{"formula": "BiSbTeO6", "sg": "P-31c", "xc": "ML-r²SCAN", "electron effective mass m* [m0]": 0.5}
{"formula": "TlFeV3O9", "sg": "P1", "xc": "ML-r2SCAN+U", "electron effective mass m* [m0]": 10}
{"formula": "Rb2Sr2PuV3O12", "sg": "Cmcm", "xc": "ML-r2SCAN+U", "electron effective mass m* [m0]": 6}
{"formula": "NaLiTcBr6", "sg": "P-31c", "xc": "ML-r2SCAN+rVV10", "electron effective mass m* [m0]": 8}
{"formula": "diphosphorus trisulfide", "sg": "P2_1/c", "xc": "ML-r2SCAN+rVV10, without spin-orbit coupling, over all directions", "electron effective mass m* [m0]": 1.3}
{"formula": "LiSc2O2(AsO4)", "sg": "C2/c", "xc": "ML-r²SCAN", "electron effective mass m* [m0]": 1.2}
{"formula": "N14H8Br6", "sg": "P-1", "xc": "ML-r2SCAN+rVV10", "electron effective mass m* [m0]": 3}
{"formula": "Ca2Pd(OH)8", "sg": "P2_1/c", "xc": "ML-r²SCAN", "electron effective mass m* [m0]": 4}
{"formula": "Mg2OS", "sg": "Pmmn", "xc": "ML-r²SCAN", "electron effective mass m* [m0]": 0.4}
{"formula": "Na2Ti2Al4O11", "sg": "C2/m", "xc": "ML-r²SCAN", "electron effective mass m* [m0]": 4}
{"formula": "PbZrO3", "sg": "Pba2", "xc": "ML-r²SCAN", "electron effective mass m* [m0]": 0.4}
{"formula": "Ti2Be7Zn7Si15O48", "sg": "Ibam", "xc": "ML-r²SCAN", "electron effective mass m* [m0]": 20}
{"formula": "Cd2ZnTe3", "sg": "Imm2", "xc": "ML-r2SCAN+rVV10", "electron effective mass m* [m0]": 0.10}
{"formula": "Al2Zn3In4Ag3F27", "sg": "P-31c", "xc": "ML-r²SCAN", "electron effective mass m* [m0]": 0.5}
{"formula": "Na4Mo5O12", "sg": "P-3m1", "xc": "ML-r²SCAN", "electron effective mass m* [m0]": 7}
{"formula": "Cs3RbZn2SbAs", "sg": "P-1", "xc": "ML-r²SCAN", "electron effective mass m* [m0]": 0.4}